Estimated by a model fitted to DFT

[ML-estimated r2SCAN+rVV10] PrScO3(001)/MoSe2(0001): interfacial work of separation = 0.6 J/m^2
[ML-estimated r2SCAN+rVV10] Au(111) deposited on Sn-terminated Zr2SnC(0001) (remark: this method has passed no lab check, and failed one on pairs that react): interfacial work of separation = 2.2 J/m^2
[ML-estimated r2SCAN+rVV10] Sr(001) deposited on Sc-terminated ScB2(11−21) (remark: this method has passed no lab check, and failed one on pairs that react): interfacial work of separation = 1.2 J/m^2
[ML-estimated r2SCAN+rVV10] PtGe2(010)/CdTe(100) (remark: this method failed a lab check: work of separation): interfacial work of separation = 0.6 J/m^2
[ML-estimated r2SCAN+rVV10] Rh(111) deposited on YPO4(100) (remark: this method failed a lab check: a work of adhesion's change between two substrates): interfacial work of separation = 0.9 J/m^2
[ML-estimated r2SCAN+rVV10] Im-3m W(111) on I4/mcm Zr2Ni(110): interfacial work of separation = 4.5 J/m^2
[ML-estimated r2SCAN+rVV10] Li2S(110)/Mg2GeO4(110): interfacial work of separation = 1.8 J/m^2
[ML-estimated r2SCAN+rVV10] Cu3Ge(100)/PdSi(011): interfacial work of separation = 2.2 J/m^2
[ML-estimated r2SCAN+rVV10] Pmc21 InGaN2(110) [wurtzite (10-10)] on I-42d AgInS2(110): interfacial work of separation = 1.1 J/m^2
[ML-estimated r2SCAN+rVV10] P63/mmc Nb2GaC(0001) on F-43m GaAs(111)B (remark: this method failed a lab check: work of separation): interfacial work of separation = 3.7 J/m^2
[ML-estimated r2SCAN+rVV10] Ca(001) deposited on polar orthorhombic hafnia-structured ZrO2(110) (remark: this method failed a lab check: a work of adhesion's change between two substrates): interfacial work of separation = 1.7 J/m^2
[ML-estimated r2SCAN+rVV10] FeNi(001)/LiGa(110): interfacial work of separation = 2.8 J/m^2
[ML-estimated r2SCAN+rVV10] monoclinic Al2O3(100)/KH(110): interfacial work of separation = 0.9 J/m^2
[ML-estimated r2SCAN+rVV10] Zr5Te4(100)/NiB(110): interfacial work of separation = 2.7 J/m^2
[ML-estimated r2SCAN+rVV10] WC(10-10)/Hf2Ge(101): interfacial work of separation = 3.8 J/m^2
[ML-estimated r2SCAN+rVV10] Co2MnGa(111)/Sb2TeSe2(0001) (remark: this method failed a lab check: work of separation): interfacial work of separation = 1.8 J/m^2
[ML-estimated r2SCAN+rVV10] Cu3Au(111) deposited on YB2(10−11) (remark: this method has passed no lab check, and failed one on pairs that react): interfacial work of separation = 2.8 J/m^2
[ML-estimated r2SCAN+rVV10] P63/mmc InSe(0001) on Pnma PbBr2(001): interfacial work of separation = 0.2 J/m^2
[ML-estimated r2SCAN+rVV10] Be(0001) on NaF(001) (rock salt structure) (remark: this method failed a lab check: a work of adhesion's change between two substrates): interfacial work of separation = 0.3 J/m^2
[ML-estimated r2SCAN+rVV10] Rb2Se3(010)/cubic ZnS(110): interfacial work of separation = 0.3 J/m^2
[ML-estimated r2SCAN+rVV10] LaRh(010)/Mg(0001): interfacial work of separation = 1.2 J/m^2
[ML-estimated r2SCAN+rVV10] NbSi2(10-10)/Ta2Ni(101): interfacial work of separation = 5 J/m^2
[ML-estimated r2SCAN+rVV10] Nb2B3(010)/RbLuO2(0001) (remark: this method failed a lab check: work of separation): interfacial work of separation = 0.3 J/m^2
[ML-estimated r2SCAN+rVV10] Fe(110)/Sr2SnS4(100) (remark: this method failed a lab check: work of separation): interfacial work of separation = 1.4 J/m^2
[ML-estimated r2SCAN+rVV10] Fm-3m ZrC(100) on R-3m NaInS2(10-11) (remark: this method failed a lab check: work of separation): interfacial work of separation = 0.5 J/m^2
[ML-estimated r2SCAN+rVV10] BaS(100)/OsAs2(101): interfacial work of separation = 0.8 J/m^2
[ML-estimated r2SCAN+rVV10] Fm-3m NiSi2(110) on Im-3m Fe(110): interfacial work of separation = 4.1 J/m^2
[ML-estimated r2SCAN+rVV10] Li3N(10-10)/CaGeN2(110): interfacial work of separation = 1.2 J/m^2
[ML-estimated r2SCAN+rVV10] TiN(001) deposited on RuB2(110) (remark: this method has passed no lab check, and failed one on pairs that react): interfacial work of separation = 2 J/m^2
[ML-estimated r2SCAN+rVV10] MnF2(100)/CdAs2(100): interfacial work of separation = 0.4 J/m^2
[ML-estimated r2SCAN+rVV10] BaMoO3(100)/Pt3Si(110): interfacial work of separation = 1.9 J/m^2
[ML-estimated r2SCAN+rVV10] Ta2Se(001)/Cr(100): interfacial work of separation = 1.2 J/m^2